## Zr3Co on Ga2AsP(110)
ML-r2SCAN with HSE06 band edges results
remark: this method failed a lab check
E_c − E_F at the interface: 0.94 eV

## Hf2Pd/AlN(10-10) interface
ML-r2SCAN with HSE06 band edges results
remark: this method failed a lab check
E_c − E_F at the interface: 2.54 eV

## Ti3Pd5/BeTe(110) interface
ML-r2SCAN with HSE06 band edges results
remark: this method failed a lab check
E_c − E_F at the interface: 1.64 eV

## ErSi on Ge(001)
ML-r2SCAN with HSE06 band edges results
remark: this method failed a lab check; 4f levels left out
E_c − E_F at the interface: 0.37 eV

## Ti3Ga/Si(110) interface, with Ge segregated at the interface
ML-r2SCAN with HSE06 band edges results
remark: this method failed a lab check
E_c − E_F at the interface: 0.31 eV

## PtZn/ZnO(000-1) interface
ML-r2SCAN with HSE06 band edges results
remark: this method failed a lab check
E_c − E_F at the interface: 0.14 eV

## Y3Si5/c-BN(001) interface
ML-r2SCAN with HSE06 band edges results
remark: this method failed a lab check
E_c − E_F at the interface: 3.31 eV

## TaAl3/Ga2AsP(001) interface
ML-r2SCAN with HSE06 band edges results
remark: this method failed a lab check
E_c − E_F at the interface: 0.85 eV

## AuSb2/ZnO(10-10) interface
ML-r2SCAN with HSE06 band edges results
remark: this method failed a lab check
E_c − E_F at the interface: 0.12 eV

## CaBi2/AlN(000-1) interface
ML-r2SCAN with HSE06 band edges results
remark: this method failed a lab check
E_c − E_F at the interface: 2.61 eV

## Nb3Au2/diamond(001) interface
ML-r2SCAN with HSE06 band edges results
remark: this method failed a lab check
E_c − E_F at the interface: 4.01 eV

## Ni5Ga3/F-terminated diamond(111) interface
ML-r2SCAN with HSE06 band edges results
remark: this method failed a lab check
E_c − E_F at the interface: 0.81 eV

## CuGa2/AlGaSb2(001) interface
ML-r2SCAN with HSE06 band edges results
remark: this method failed a lab check
E_c − E_F at the interface: 0.55 eV

## IrGa/BP(110) interface
ML-r2SCAN with HSE06 band edges results
remark: this method failed a lab check
E_c − E_F at the interface: 1.37 eV

## LaZn4/GaSb(001) interface
ML-r2SCAN with HSE06 band edges results
remark: this method failed a lab check
E_c − E_F at the interface: 0.18 eV

## TaS2 on ZnO(0001)
ML-r2SCAN with HSE06 band edges results
remark: this method failed a lab check
E_c − E_F at the interface: -0.56 eV

## CaAg/O-terminated diamond(001) interface
ML-r2SCAN with HSE06 band edges results
remark: this method failed a lab check
E_c − E_F at the interface: 4.28 eV

## ZrB2/α-Ga2O3(0001) interface
ML-r2SCAN with HSE06 band edges results
remark: this method failed a lab check
E_c − E_F at the interface: 0.16 eV

## Ta3Sb/diamond(111) interface
ML-r2SCAN with HSE06 band edges results
remark: this method failed a lab check
E_c − E_F at the interface: 4.02 eV

## ZrNi2Ga/3C-SiC(001) interface
ML-r2SCAN with HSE06 band edges results
remark: this method failed a lab check
E_c − E_F at the interface: 0.56 eV

## LaTe on Si(001), with segregated W
ML-r2SCAN with HSE06 band edges results
remark: this method failed a lab check
E_c − E_F at the interface: 0.44 eV

## MoIr3/CdZnTe2(110) interface
ML-r2SCAN with HSE06 band edges results
remark: this method failed a lab check
E_c − E_F at the interface: 0.46 eV

## ScPt/CdS(0001) interface
ML-r2SCAN with HSE06 band edges results
remark: this method failed a lab check
E_c − E_F at the interface: -0.25 eV

## LaSn3/AlGaAs2(001) interface
ML-r2SCAN with HSE06 band edges results
remark: this method failed a lab check
E_c − E_F at the interface: 0.75 eV